Within ML-PBEsol with spin–orbit coupling, MgZr2SbMo2 (F-43m) is found to have a ρ(300 K) of 75 uOhm cm.
a-Ti0.76B0.24O1.88 was studied in ML-r2SCAN+rVV10 (remark: a learned potential made the glass), where its density ρ equals 3.50 g/cm³.
hexagonal La10Si8O3(10-10) on a rhombohedral RbSmO2(0001) substrate was studied in ML-r2SCAN+rVV10 with HSE06 band edges (remark: this method failed a lab check; 4f levels left out), where its φ_Bn equals 3.60 eV.
amorphous MgO/Y2O3-doped SiO2 (18.8 mol% MgO and 4.7 mol% Y2O3) was studied in ML-HSE06 (remark: a learned potential made the glass), where its predicted band gap E_g including band-tail states equals 5.73 eV.